Surrogate-model predictions

{"compound": "α-quartz SiO2", "system": "S in interstitial configuration, q = +1", "method": "estimated r2SCAN", "migration energy [eV]": 0.68}